Compound; Method; Remark; Density (d) [g cm⁻³]
S-Sb-Se-Ge glass (27 at.% Sb, 11 at.% Se and 9 at.% Ge, balance S); ML-r2SCAN+rVV10; a learned potential made the glass; 3.8
Se-Te-Ga glass (46 at.% Te and 6 at.% Ga, balance Se); ML-r2SCAN+rVV10; a learned potential made the glass; 5.1
Hf-Zr-N glass (29 at.% Zr and 9 at.% N, balance Hf); ML-r²SCAN; a learned potential made the glass; 11.3
amorphous Ta75Sr16Hf9 oxide; ML-r2SCAN+rVV10; a learned potential made the glass; 7.4
boron silicon phosphorus oxide glass (B₀.₆₄Si₀.₁₈P₀.₁₈O₁.₇₇); ML-r2SCAN+rVV10; a learned potential made the glass; 2.1
Se-Ge-Pb glass (28 at.% Ge and 7 at.% Pb, balance Se); ML-r2SCAN+rVV10; a learned potential made the glass; 4.5
S-As-Si glass (42 at.% As and 13 at.% Si, balance S); ML-r2SCAN+rVV10; a learned potential made the glass; 3.1
Zr-Te-Hf-O glass (cation ratio Zr:Te:Hf = 62:23:15); ML-r2SCAN+rVV10; a learned potential made the glass; 6.0
germanium zirconium tungsten oxide glass (Ge₀.₄₅Zr₀.₃₄W₀.₂₁O₂.₂₁); ML-r2SCAN+rVV10; a learned potential made the glass; 4.8
glassy Fe-P-Ge (13 at.% P and 9 at.% Ge, balance Fe); ML-r²SCAN; a learned potential made the glass; 7.4
indium germanium boron oxide glass (In₀.₇₈Ge₀.₁₅B₀.₀₇O₁.₅₇₅); ML-r2SCAN+rVV10; a learned potential made the glass; 6.3
amorphous La36Mg36Ta28 oxide; ML-r2SCAN+rVV10; a learned potential made the glass; 6.3
HfYON glass (29.2 at.% Hf, 8.7 at.% Y, 43.5 at.% O and 18.6 at.% N); ML-r2SCAN+rVV10; a learned potential made the glass; 8.8
Te-Ge-As glass (26 at.% Ge and 26 at.% As, balance Te); ML-r2SCAN+rVV10; a learned potential made the glass; 5.3
SiBON glass (24 at.% Si, 12.9 at.% B, 54.2 at.% O and 8.8 at.% N); ML-r2SCAN+rVV10; a learned potential made the glass; 2.2
yttrium silicon phosphorus lanthanum oxide glass (Y₀.₅₁Si₀.₃₆P₀.₀₈La₀.₀₅O₁.₇₆); ML-r2SCAN+rVV10; a learned potential made the glass; 4.2
S-Sb-Ge glass (13 at.% Sb and 10 at.% Ge, balance S); ML-r2SCAN+rVV10; a learned potential made the glass; 2.9
silicon bismuth oxide glass (Si₀.₆₃Bi₀.₃₇O₁.₈₁₅); ML-r2SCAN+rVV10; a learned potential made the glass; 4.9
Se-Ge-Ti glass (12 at.% Ge and 11 at.% Ti, balance Se); ML-r2SCAN+rVV10; a learned potential made the glass; 4.2
amorphous Ge45Si24S31; ML-r2SCAN+rVV10; a learned potential made the glass; 3.6
tantalum lanthanum hafnium oxide glass (Ta₀.₃₉La₀.₃₇Hf₀.₂₄O₂.₀₁); ML-r2SCAN+rVV10; a learned potential made the glass; 7.7
indium zinc lanthanum oxide glass (In₀.₅₇Zn₀.₃₁La₀.₁₂O₁.₃₄₅); ML-r2SCAN+rVV10; a learned potential made the glass; 6.5
glassy Fe-Mn-B (38 at.% Mn and 8 at.% B, balance Fe); ML-r²SCAN; a learned potential made the glass; 7.0
amorphous Hf55Si20Ge14La11 oxide; ML-r2SCAN+rVV10; a learned potential made the glass; 6.9
amorphous Zr43Bi41Nb16 oxide; ML-r2SCAN+rVV10; a learned potential made the glass; 6.7
Se-Ga-In-Te glass (13 at.% Ga, 7 at.% In and 6 at.% Te, balance Se); ML-r2SCAN+rVV10; a learned potential made the glass; 4.7
zinc silicon indium oxide glass (Zn₀.₆₁Si₀.₃₂In₀.₀₇O₁.₃₅₅); ML-r2SCAN+rVV10; a learned potential made the glass; 4.4
Se-Pb-S-Ga glass (24 at.% Pb, 10 at.% S and 6 at.% Ga, balance Se); ML-r2SCAN+rVV10; a learned potential made the glass; 5.6
amorphous Si64La36 oxide; ML-r2SCAN+rVV10; a learned potential made the glass; 4.0
glassy Ni-Y (33 at.% Y, balance Ni); ML-r²SCAN; a learned potential made the glass; 7.0
amorphous Zr77Ta12Sr11 oxide; ML-r2SCAN+rVV10; a learned potential made the glass; 5.7
GeMgON glass (33.6 at.% Ge, 5.9 at.% Mg, 35.1 at.% O and 25.4 at.% N); ML-r2SCAN+rVV10; a learned potential made the glass; 4.4